| Compound | Space group | System | Functional | Remark | Result |
|---|---|---|---|---|---|
| ScTl<sub>3</sub>Br<sub>6</sub>(110) | P4<sub>2</sub>/m | from the bulk band edges | ML-r²SCAN+rVV10 | - | ionization potential 6.2 eV |
| Al6OF11 | Amm2 | - | ML-HSE06 | - | estimated band gap 2.1 eV |
| AlNi<sub>5</sub>Se<sub>2</sub> | I4/mmm | - | ML-r²SCAN+rVV10 | - | estimated band gap 0.0 eV |
| TiCoBaO<sub>6</sub> | P312 | - | ML-r²SCAN+U | - | formation energy -2.1 eV/atom |
| cubic In<sub>2</sub>O<sub>3</sub> (110)/antifluorite K<sub>2</sub>S (110) junction | - | - | ML-r²SCAN+rVV10 with HSE06 band edges | - | valence offset (film less substrate) -1.2 eV |
| Rh<sub>5</sub>Co | Cmmm | V<sub>Rh</sub><sup>0</sup> defect, Rh-rich conditions | ML-r2SCAN | - | formation energy 1.8 eV |
| NiLi<sub>2</sub>Ba<sub>2</sub>GeS<sub>2</sub>O<sub>4</sub> | P-1 | - | ML-r²SCAN+rVV10 | - | estimated band gap 1.5 eV |
| amorphous Sb34In12Se54 | - | - | ML-r²SCAN+rVV10 | a learned potential made the glass | formation energy -0.3 eV/atom |